Machine-learning estimates, not calculations

With ML-predicted r²SCAN+rVV10, we obtain for niobium(100) grown on zinc telluride (110) (remark: this method failed a lab check: work of separation) a W_sep of 2.09 J m⁻².
Calculations on Ir3Si(001) grown on hafnium oxide (010) [Pbca] with ML-predicted r²SCAN+rVV10 (remark: this method failed a lab check: work of separation) yield a W_sep of 2.6 J m⁻².
Calculations on iron(110) grown on V3Sn(111) with ML-predicted r²SCAN+rVV10 yield a W_sep of 4.67 J m⁻².
With ML-predicted r²SCAN+rVV10, we obtain for niobium digermanide (10-11) grown on titanium(III) oxide (01-12) a W_sep of 1.73 J m⁻².
With ML-predicted r²SCAN+rVV10, we obtain for a potassium(110) coating on Ru-terminated ruthenium monosilicide (111) (remark: this method has passed no lab check, and failed one on pairs that react) a W_sep of 1.16 J m⁻².
Calculations on P6/mmm HfB2(10-11) on P4/mmm NbIr(110) with ML-predicted r²SCAN+rVV10 yield a W_sep of 4.67 J m⁻².
Calculations on cesium oxide (0001) grown on indium phosphide (111)A with ML-predicted r²SCAN+rVV10 yield a W_sep of 0.43 J m⁻².
Calculations on vanadium dihydride (111) grown on Ti3AlC(111) with ML-predicted r²SCAN+rVV10 yield a W_sep of 3.87 J m⁻².
With ML-predicted r²SCAN+rVV10, we obtain for YAg(110) grown on AlB2-type yttrium disilicide (10-10) a W_sep of 2.16 J m⁻².
With ML-predicted r²SCAN+rVV10, we obtain for Pm-3n V3Sn(100) on P63/mmc LiNbO2(0001) (remark: this method failed a lab check: work of separation) a W_sep of 1.15 J m⁻².
With ML-predicted r²SCAN+rVV10, we obtain for YAg(110) grown on pentatitanium trisilicide (10-10) a W_sep of 2.91 J m⁻².
With ML-predicted r²SCAN+rVV10, we obtain for trititanium aluminide (0001) grown on aluminum phosphate (0001) (remark: this method failed a lab check: work of separation) a W_sep of 2.08 J m⁻².
Calculations on a nickel monoaluminide (110) coating on zinc metatitanate (10−14) with ML-predicted r²SCAN+rVV10 (remark: this method failed a lab check: a work of adhesion's change between two substrates) yield a W_sep of 1.71 J m⁻².
With ML-predicted r²SCAN+rVV10, we obtain for VNi3(001) grown on V3Sn(100) a W_sep of 4.68 J m⁻².
Calculations on Fm-3m TaN(100) on P4/nmm LaSF(001) with ML-predicted r²SCAN+rVV10 (remark: this method failed a lab check: work of separation) yield a W_sep of 1.17 J m⁻².
With ML-predicted r²SCAN+rVV10, we obtain for monoclinic hafnium oxide (11-1) grown on Li2AgSb(100) a W_sep of 0.99 J m⁻².